Surrogate-model predictions

[ML-predicted r²SCAN+rVV10] Pb(110)/trigonal SiO₂(101̄0) junction (remark: this method failed a lab check: work of separation): interface separation energy = 1.63 J m-2
[ML-predicted r²SCAN+rVV10] TmNiSb(100)/Cu₂ZnGeTe₄(001) junction: interface separation energy = 1.9 J m-2